{"formula": "Sn₂₄H₃₄Cr₆", "sg": "C2/m", "xc": "ML-r²SCAN+rVV10", "enthalpy of formation [eV atom⁻¹]": 0.1}
{"formula": "ZrMnBi4", "sg": "C2221", "xc": "ML-r²SCAN+rVV10", "enthalpy of formation [eV atom⁻¹]": -0.1}